SrZn₂P₂(0001) (P3̄m1) contacted by Ru₅Si₃(010) (Pbam) was studied in ML-r2SCAN+rVV10 with HSE06 band edges (remark: this method failed a lab check), where its barrier height ΦBn equals 0.63 eV.
P42/mnm TaO2(100) on C2/c Nb2O5(001) was studied in ML-r2SCAN+rVV10 with HSE06 band edges (remark: this method failed a lab check), where its barrier height ΦBn equals 0.31 eV.
AlN(101̄0) (P6₃mc) contacted by TiAl₃(001) (I4/mmm), coincidence cell 2 was studied in ML-r2SCAN+rVV10 with HSE06 band edges (remark: this method failed a lab check), where its barrier height ΦBn equals 2.53 eV.
Within ML-r2SCAN+rVV10 with HSE06 band edges, Fm-3m Ag(111) on Fm-3m NaBr(100) (remark: this method failed a lab check) is found to have a barrier height ΦBn of 2.09 eV.
Within ML-r2SCAN+rVV10 with HSE06 band edges, I4/mmm Pt2Si(101) on Fm-3m CaF2(111) (remark: this method failed a lab check) is found to have a barrier height ΦBn of 4.05 eV.
B₆P(101̄1) (R3̄m) contacted by Rh₂P(111) (Fm3̄m) was studied in ML-r2SCAN+rVV10 with HSE06 band edges (remark: this method failed a lab check), where its barrier height ΦBn equals 1.72 eV.
P-6m2 WN(10-12) on P3121 B2O3(01-11) was studied in ML-r2SCAN+rVV10 with HSE06 band edges (remark: this method failed a lab check), where its barrier height ΦBn equals 3.26 eV.
Within ML-r2SCAN+rVV10 with HSE06 band edges, AlInN₂(100) (Pmc2₁) [wurtzite (11-20)] contacted by Mo₅Si₃(110) (I4/mcm) (remark: this method failed a lab check) is found to have a barrier height ΦBn of 0.35 eV.
Within ML-r2SCAN+rVV10 with HSE06 band edges, TiS₃(001) (P2₁/m) contacted by IrO₂(100) (P4₂/mnm) (remark: this method failed a lab check) is found to have a barrier height ΦBn of 0.40 eV.
Within ML-r2SCAN+rVV10 with HSE06 band edges, KNdTe₂(0001) (R3̄m) contacted by InTe(100) (Fm3̄m) (remark: this method failed a lab check; 4f levels left out) is found to have a barrier height ΦBn of 1.90 eV.
NaBiO₃(0001) (R3̄) contacted by Ta₃B₂(100) (P4/mbm) was studied in ML-r2SCAN+rVV10 with HSE06 band edges (remark: this method failed a lab check), where its barrier height ΦBn equals -0.67 eV.
Within ML-r2SCAN+rVV10 with HSE06 band edges, Fm-3m Al(100) on F-43m BeS(110) (remark: this method failed a lab check) is found to have a barrier height ΦBn of 1.37 eV.
Within ML-r2SCAN+rVV10 with HSE06 band edges, ScTaO₄(010) (P2/c) contacted by W₂B(101) (I4/mcm) (remark: this method failed a lab check) is found to have a barrier height ΦBn of 1.32 eV.
Cu₂ZnSiTe₄(103) (I4̄2m) contacted by Nb₃Si₂(100) (P4/mbm) was studied in ML-r2SCAN+rVV10 with HSE06 band edges (remark: this method failed a lab check), where its barrier height ΦBn equals 0.55 eV.
Within ML-r2SCAN+rVV10 with HSE06 band edges, Lu₂WO₆(001) (P2/c) contacted by Pd₂B(101) (Pnnm) (remark: this method failed a lab check) is found to have a barrier height ΦBn of 1.20 eV.
Within ML-r2SCAN+rVV10 with HSE06 band edges, P4/mmm MnIr(101) on F-43m GaP(100) (remark: this method failed a lab check) is found to have a barrier height ΦBn of 1.59 eV.
Within ML-r2SCAN+rVV10 with HSE06 band edges, SrS(100) (Fm3̄m) contacted by Ti₂AlN(0001) (P6₃/mmc) (remark: this method failed a lab check) is found to have a barrier height ΦBn of 0.08 eV.
Within ML-r2SCAN+rVV10 with HSE06 band edges, Cs₂ZrCl₆(110) (Fm3̄m) contacted by Zn(0001) (P6₃/mmc) (remark: this method failed a lab check) is found to have a barrier height ΦBn of 0.74 eV.
Within ML-r2SCAN+rVV10 with HSE06 band edges, Ta₃N₅(110) (Cmcm) contacted by YPt₃(111) (Pm3̄m) (remark: this method failed a lab check) is found to have a barrier height ΦBn of 0.47 eV.
P63/mmc C(0001) on Fm-3m NaH(100), fit 2 was studied in ML-r2SCAN+rVV10 with HSE06 band edges (remark: this method failed a lab check), where its barrier height ΦBn equals 4.13 eV.
Within ML-r2SCAN+rVV10 with HSE06 band edges, P6/mmm ThNi2(10-11) on P63mc ZnS(0001)A [4H polytype] (remark: this method failed a lab check) is found to have a barrier height ΦBn of 1.41 eV.
Within ML-r2SCAN+rVV10 with HSE06 band edges, Ga₂AsP(112) (P4̄m2) [zincblende (110)] contacted by Ag(100) (Fm3̄m) (remark: this method failed a lab check) is found to have a barrier height ΦBn of 1.16 eV.
Cu₂HgGeS₄(001) (I4̄2m) contacted by CuTe(001) (Pmmn) was studied in ML-r2SCAN+rVV10 with HSE06 band edges (remark: this method failed a lab check), where its barrier height ΦBn equals 0.54 eV.
Within ML-r2SCAN+rVV10 with HSE06 band edges, Pm-3m Cu3Au(110) on P63/mmc CuScO2(11-20) (remark: this method failed a lab check) is found to have a barrier height ΦBn of 1.94 eV.